Surrogate-model predictions

At the ML-estimated r2SCAN+rVV10 level, B1 ThSe(100) grown on orthorhombic LaAsTe(101) (remark: this method failed a lab check: work of separation) shows an interfacial work of separation of 0.89 J m-2. According to ML-estimated r2SCAN+rVV10, Ag(001) bonded to Sr-terminated SrZrO₃(101) (remark: this method failed a lab check: a work of adhesion's change between two substrates) has an interfacial work of separation of 0.74 J m-2. At the ML-estimated r2SCAN+rVV10 level, Cu3Au-type VIr₃(111) grown on cubic LaAlO₃(110) (remark: this method failed a lab check: work of separation) shows an interfacial work of separation of 1.58 J m-2. At the ML-estimated r2SCAN+rVV10 level, tetragonal Ta₄N₅(001) grown on tetragonal Ti₅Si₄(101) shows an interfacial work of separation of 2.65 J m-2. According to ML-estimated r2SCAN+rVV10, orthorhombic ZrSi(001) grown on cubic Mo₃Si(110) has an interfacial work of separation of 3.83 J m-2. At the ML-estimated r2SCAN+rVV10 level, ε-Ni₃N(11-21) grown on cubic LaH₂(111) shows an interfacial work of separation of 2.77 J m-2. At the ML-estimated r2SCAN+rVV10 level, P42/mnm MoO2(100) on Pnma HfSi(001) shows an interfacial work of separation of 1.76 J m-2. At the ML-estimated r2SCAN+rVV10 level, orthorhombic BiTi₈O₇(010) grown on orthorhombic Ba₃P₄(010) (remark: this method failed a lab check: work of separation) shows an interfacial work of separation of 1.16 J m-2. According to ML-estimated r2SCAN+rVV10, RuAl(110) bonded to Ti₂N(101) (remark: this method has passed no lab check, and failed one on pairs that react) has an interfacial work of separation of 3.62 J m-2. At the ML-estimated r2SCAN+rVV10 level, Pm-3m LaPd3(100) on Im-3m Nb(100) shows an interfacial work of separation of 4.41 J m-2. According to ML-estimated r2SCAN+rVV10, monoclinic Pt₆Si₅(001) grown on orthorhombic SrSn(111) has an interfacial work of separation of 2.05 J m-2. At the ML-estimated r2SCAN+rVV10 level, hexagonal Ta₂GaC(0001) grown on trigonal TiTe₂(0001) shows an interfacial work of separation of 1.83 J m-2. At the ML-estimated r2SCAN+rVV10 level, hexagonal Ru(0001) grown on B2 LiTl(110) shows an interfacial work of separation of 2.83 J m-2. At the ML-estimated r2SCAN+rVV10 level, hexagonal MoP(10-11) grown on hexagonal TiB₂(10-12) shows an interfacial work of separation of 4.04 J m-2. According to ML-estimated r2SCAN+rVV10, Pnma Ir2Si(010) on Im-3m W(110) has an interfacial work of separation of 6.11 J m-2. According to ML-estimated r2SCAN+rVV10, hexagonal Ti(0001) grown on rhombohedral RbDyO₂(0001) (remark: this method failed a lab check: work of separation) has an interfacial work of separation of 0.43 J m-2.